Estimated by a model fitted to DFT

formula; theory; remark; result
P-6m2 MoP(10-10) on R-3m RbHoO2(10-11); ML-predicted r2SCAN+rVV10; this method failed a lab check: work of separation; work of separation (WoS) 0.54 J/m^2
Fd-3m ZrW2(110) on Fd-3m Si(110); ML-predicted r2SCAN+rVV10; this method failed a lab check: work of separation; work of separation (WoS) 4.73 J/m^2
rutile-type OsO2(101) covered by Pt(001); ML-predicted r2SCAN+rVV10; this method has passed no lab check, and failed one on pairs that react; interfacial cleavage energy 2.42 J/m^2
Pm-3m Ti3InN(110) on P4/nmm Ta2Se(001); ML-predicted r2SCAN+rVV10; -; work of separation (WoS) 2.03 J/m^2
BaPbO3(100) covered by MoSi2(101); ML-predicted r2SCAN+rVV10; this method failed a lab check: work of separation; work of separation (WoS) 3.71 J/m^2
BP(110) covered by LaCuO3(11-20); ML-predicted r2SCAN+rVV10; this method failed a lab check: work of separation; work of separation (WoS) 2.97 J/m^2
Pm-3m Sc3InN(100) on P6/mmm LaGa2(0001); ML-predicted r2SCAN+rVV10; -; work of separation (WoS) 2.44 J/m^2
cubic CdSe(110) covered by HoTl(110); ML-predicted r2SCAN+rVV10; this method failed a lab check: work of separation; work of separation (WoS) 1.36 J/m^2
I-42m V3S(100) on Im-3m W(100); ML-predicted r2SCAN+rVV10; -; work of separation (WoS) 5.56 J/m^2
Rh(111) covered by hexagonal La(0001); ML-predicted r2SCAN+rVV10; -; work of separation (WoS) 4.32 J/m^2
P4/mmm MnPt(101) on I41/amd Sn(101); ML-predicted r2SCAN+rVV10; -; work of separation (WoS) 2.1 J/m^2
Fm-3m Ag(110) on Fd-3m Mg2GeO4(111); ML-predicted r2SCAN+rVV10; this method failed a lab check: work of separation; work of separation (WoS) 1.3 J/m^2
FeB-type TiB(210) covered by Mo(110); ML-predicted r2SCAN+rVV10; this method has passed no lab check, and failed one on pairs that react; interfacial cleavage energy 4.79 J/m^2
Sm(0001) covered by PtIn2(110); ML-predicted r2SCAN+rVV10; -; work of separation (WoS) 2.5 J/m^2
cubic GeTe(110) covered by Ta2N(11-2-1); ML-predicted r2SCAN+rVV10; this method failed a lab check: work of separation; work of separation (WoS) 1.94 J/m^2
HfRu(110) covered by CoSn(0001); ML-predicted r2SCAN+rVV10; -; work of separation (WoS) 4.35 J/m^2
Ti2AlN(0001) covered by Ru5Si3(010); ML-predicted r2SCAN+rVV10; -; work of separation (WoS) 5.42 J/m^2
P-3m1 SrMg2Bi2(0001) on F-43m InAs(110); ML-predicted r2SCAN+rVV10; -; work of separation (WoS) 0.7 J/m^2
YPO4(110) covered by Hf3Al3C5(0001); ML-predicted r2SCAN+rVV10; this method failed a lab check: work of separation; work of separation (WoS) 1.74 J/m^2
Ba2PCl(0001) covered by Nb6C5(021); ML-predicted r2SCAN+rVV10; this method failed a lab check: work of separation; work of separation (WoS) 0.8 J/m^2
ZnO(11-20) covered by CaNb2O6(100); ML-predicted r2SCAN+rVV10; -; work of separation (WoS) 1.28 J/m^2
TlInTe2(211) covered by TiAl(110); ML-predicted r2SCAN+rVV10; this method failed a lab check: work of separation; work of separation (WoS) 1.27 J/m^2
Sb2S3(101) covered by SiGe(110); ML-predicted r2SCAN+rVV10; -; work of separation (WoS) 0.95 J/m^2
KAuO2(001) covered by K3Sb(0001); ML-predicted r2SCAN+rVV10; -; work of separation (WoS) 0.61 J/m^2
hexagonal C(0001) covered by Zr2Ni(101); ML-predicted r2SCAN+rVV10; -; work of separation (WoS) 1.2 J/m^2
hexagonal GaN(0001)A covered by PtCoO2(01-12); ML-predicted r2SCAN+rVV10; this method failed a lab check: work of separation; work of separation (WoS) 2.05 J/m^2
Cmcm Pd3S(001) on P42/nmc ZrO2(001); ML-predicted r2SCAN+rVV10; this method failed a lab check: work of separation; work of separation (WoS) 1.18 J/m^2
Cmcm NiB(111) on R-3m SrCN2(01-12); ML-predicted r2SCAN+rVV10; this method failed a lab check: work of separation; work of separation (WoS) 0.86 J/m^2
NiSi(001) covered by LaPb3(100); ML-predicted r2SCAN+rVV10; -; work of separation (WoS) 2.1 J/m^2
Pm-3m YPd3(110) on Fm-3m Co2MnGa(100); ML-predicted r2SCAN+rVV10; -; work of separation (WoS) 3.96 J/m^2
BaMgF4(010) covered by Ru5Si3(110); ML-predicted r2SCAN+rVV10; this method failed a lab check: work of separation; work of separation (WoS) 0.78 J/m^2
cubic ZnS(111)B covered by HfS2(0001); ML-predicted r2SCAN+rVV10; -; work of separation (WoS) 0.32 J/m^2